Values estimated by a neural network for materials that may not exist

[ML-DFT-r2SCAN] monoclinic IrSbS in No. 14: electronic contribution to the dielectric constant from r2SCAN = 14.8
[ML-DFT-r2SCAN] K3Sc2AlF12 in P-1: electronic contribution to the dielectric constant from r2SCAN = 2.06
[ML-PBEsol+U] monoclinic CuUO4 (copper uranate) in No. 13: ε_inf = 6.74
[ML-DFT-r2SCAN] K2Ca(TeO3)2 in R-3m: ε_inf = 3.04
[ML-DFT-HSE06] tetragonal BaHfF6 (barium hexafluorohafnate) in No. 81: ε_inf = 2.30
[ML-DFT-HSE06] monoclinic TiCaGeO5 in No. 15: ε_inf = 3.94
[ML-DFT-HSE06] monoclinic TbNa3Cl6 in No. 14: ε_inf = 2.67
[ML-DFT-r2SCAN] tetragonal TiSnCd2N4 in No. 82: ε_inf = 7.44
[ML-DFT-HSE06] triclinic Cu6In2VSc4Ge3O24 in No. 2: ε_inf = 4.54
[ML-DFT-HSE06] rhombohedral RhPrS3 in No. 148: ε_inf = 9.9
[ML-r²SCAN and r²SCAN+rVV10] triclinic SnBa2PSe6 in No. 1: ε_inf = 6.93
[ML-DFT-r2SCAN] triclinic Na2La2Mg2H18Os2Ru in No. 2: ε_inf = 5.02